Values estimated by a neural network for known or invented materials (not first-principles results):

monoclinic ZnV<sub>2</sub>O<sub>6</sub>(001)/tetragonal CuInSe<sub>2</sub>(101) junction
functional: ML-r²SCAN+rVV10
remark: this method failed a lab check
work of separation: 0.45 J/m²

bcc Nb(110)/β-PbF<sub>2</sub>(110) junction
functional: ML-r²SCAN+rVV10
remark: this method failed a lab check
work of separation: 1.64 J/m²